Surrogate-model predictions

Q: What does surrogate r²SCAN+rVV10 give for P63/mmc Pm(0001) on Cmcm BaPd(010)?
A: The work of separation W_sep is 1.32 J/m2.